Surrogate-model predictions

I4/mcm Hf2Si(101) on P63/mcm Y5Ge3(10-10) | ML-r2SCAN+rVV10 | work of separation: 3.03 J/m²
cubic scandium dodecaboride (111) with a L12 NbRh$_{3}$(111) overlayer | ML-r2SCAN+rVV10 | work of separation: 5.74 J/m²
rhombohedral indium fluoride (0001) with a hexagonal cobalt(10$\bar{1}$1) overlayer | ML-r2SCAN+rVV10 (remark: this method failed a lab check: work of separation) | work of separation: 0.92 J/m²
orthorhombic magnesium heptaboride (001) with a body-centered tetragonal indium(101) overlayer | ML-r2SCAN+rVV10 (remark: this method failed a lab check: work of separation) | work of separation: 1.84 J/m²
tetragonal Ca$_{4}$As$_{2}$O(001) with a cubic scandium antimonide (100) overlayer | ML-r2SCAN+rVV10 (remark: this method failed a lab check: work of separation) | work of separation: 0.54 J/m²
Fm-3m NaCl(100) on P-42m AgIn5Se8(001) | ML-r2SCAN+rVV10 | work of separation: 0.31 J/m²
body-centered tetragonal indium(001) with a tetragonal TaMoN(001) overlayer | ML-r2SCAN+rVV10 | work of separation: 1.18 J/m²
P63mc AlN(11-20) on Fm-3m K2Pt(110) | ML-r2SCAN+rVV10 | work of separation: 0.82 J/m²
cubic boron arsenide (100) with an α-Al(111) overlayer | ML-r2SCAN+rVV10 (remark: this method failed a lab check: work of separation) | work of separation: 1.71 J/m²
Pm-3m FeCo(110) on Pnma PdSi(111) | ML-r2SCAN+rVV10 | work of separation: 3.93 J/m²
cubic ZrRu(110) with a bcc niobium(110) overlayer | ML-r2SCAN+rVV10 | work of separation: 4.9 J/m²
R-3m PdCoO2(01-12) on P-3m1 MgO2H2(0001) | ML-r2SCAN+rVV10 (remark: this method failed a lab check: work of separation) | work of separation: 0.49 J/m²
P63/mmc CaIn2P2(0001) on I4/mmm La2O2Te(101) | ML-r2SCAN+rVV10 | work of separation: 0.81 J/m²
tetragonal Ir$_{3}$Si(001) with a NaCl-type terbium monotelluride (100) overlayer | ML-r2SCAN+rVV10 | work of separation: 2.88 J/m²
monoclinic hafnium trisulfide (001) with a face-centered cubic nickel(100) overlayer | ML-r2SCAN+rVV10 (remark: this method failed a lab check: work of separation) | work of separation: 2.33 J/m²
fcc palladium(111) with an α2-Ti$_{3}$Al(10$\bar{1}$0) overlayer | ML-r2SCAN+rVV10 | work of separation: 5.36 J/m²
phase III potassium nitrate (11$\bar{2}$0) with a tetragonal copper gallium sulfide (110) overlayer | ML-r2SCAN+rVV10 | work of separation: 0.35 J/m²
P6/mmm HfB2(0001) on Pnma LaInO3(100) | ML-r2SCAN+rVV10 (remark: this method failed a lab check: work of separation) | work of separation: 3.78 J/m²
monoclinic strontium dialuminate (110) with a fcc rhodium(100) overlayer | ML-r2SCAN+rVV10 (remark: this method failed a lab check: work of separation) | work of separation: 1.72 J/m²
tungsten trioxide ($\bar{1}$01) (monoclinic tungsten trioxide type)/CuPd(110) interface | ML-r2SCAN+rVV10 (remark: this method failed a lab check: a work of adhesion's change between two substrates) | work of separation: 0.7 J/m²
Pm-3n Nb3Ge(100) on R3c BiAlO3(11-20) | ML-r2SCAN+rVV10 (remark: this method failed a lab check: work of separation) | work of separation: 3.34 J/m²
WC-type molybdenum phosphide (10$\bar{1}$0) with an α-Ti$_{3}$SiC$_{2}$(0001) overlayer | ML-r2SCAN+rVV10 | work of separation: 4.61 J/m²
Im-3m W(110) on Pm-3m ZrRh3(110) | ML-r2SCAN+rVV10 | work of separation: 5.36 J/m²
cubic barium oxide (100) with a cubic vanadium nitride (100) overlayer | ML-r2SCAN+rVV10 (remark: this method failed a lab check: work of separation) | work of separation: 0.85 J/m²
triclinic Nb$_{2}$Se$_{9}$(010) with a tetragonal AlInAs$_{2}$(001) [zincblende (100)] overlayer | ML-r2SCAN+rVV10 | work of separation: 0.58 J/m²
bcc molybdenum(110) with a hexagonal hafnium(10$\bar{1}$1) overlayer | ML-r2SCAN+rVV10 | work of separation: 4.87 J/m²
monoclinic tantalum diantimonide (10$\bar{1}$) with a D022 NbGa$_{3}$(101) overlayer | ML-r2SCAN+rVV10 | work of separation: 2.4 J/m²
cubic ruthenium aluminide (100) with a tetragonal dimolybdenum boride (001) overlayer | ML-r2SCAN+rVV10 | work of separation: 6.28 J/m²
orthorhombic TlAgTe(101) with a rhombohedral indium fluoride (01$\bar{1}$2) overlayer | ML-r2SCAN+rVV10 | work of separation: 0.66 J/m²
cubic magnesium sulfide (100) with a cubic calcium sulfide (100) overlayer | ML-r2SCAN+rVV10 | work of separation: 0.37 J/m²
Fm-3m Xe(100) on Cmc21 Bi2GeO5(110) | ML-r2SCAN+rVV10 | work of separation: 0.17 J/m²
cubic MgAu(110) with a tetragonal Y$_{2}$BiO$_{2}$(103) overlayer | ML-r2SCAN+rVV10 | work of separation: 1.18 J/m²